Calculated results with some random noise added

Calculations on F on O's site next to N on O's site in HfO2 (Pca21) with approximate HSE06 yield a complex binding energy (positive if bound) for (F_O–N_O)^{+} from F_O^{+} + N_O^{0} of 0.12 eV. With approximate HSE06, we obtain for Zr replacing Al adjacent to Ge replacing Al (Zr_Al–Ge_Al) in α-alumina a complex binding energy (positive if bound) for Fermi energy at mid-gap of -0.3 eV. Calculations on Mn replacing Ga (Mn_Ga) in hexagonal gallium nitride with approximate HSE06 yield an ε(−/0) − E_v of 1.43 eV. With approximate r2SCAN, we obtain for vacancy-mediated Bi diffusion on the Si sublattice in 3C-silicon carbide (singly negative, unpaired electrons: 2) (remark: The final single points moved r2SCAN's barrier by +0.19 eV, so it depends on the k-points, or on which electronic state a run finds; At the lowest form or the saddle a carrier is only weakly bound, and spreads over much of the supercell; In HSE06 the form with 0 unpaired electrons is 0.09 eV lower, and its own barrier is 4.93 eV) a 3D migration barrier of 4.1 eV. With approximate HSE06, we obtain for Mg on Si's site next to interstitial Li in α-quartz SiO2 (P3221) an E_c − ε(0/+) of 6.52 eV. Calculations on Zn diffusing interstitially in diamond-cubic silicon (net charge 0) with approximate r2SCAN yield a 3D migration barrier of 1.44 eV. With approximate HSE06, we obtain for N migration by the interstitial mechanism in Ga2O3 (C2/m) (β-phase, charge +1, unpaired electrons: 2) (remark: If the spin changes on the way, to 0 unpaired electrons, the barrier in r2SCAN could be as low as 1.16 eV, or lower if opposite spins part; If the spin changes on the way, to 0 unpaired electrons, the barrier in HSE06 could be as low as 1.17 eV, or lower if opposite spins part; In r2SCAN, in the smaller cell, this record's own spin lies at only 1.11 eV at the highest saddle of the path with 0 unpaired electrons) a migration barrier along [0 1 0] of 1.98 eV. Calculations on Al replacing Hf (Al_Hf) in HZO (HfZrO4) (Pc) (chemically ordered alloy) with approximate HSE06 (remark: the host may rearrange around Al_Hf(+1)) yield an ε(0/+) − E_v of 0.51 eV.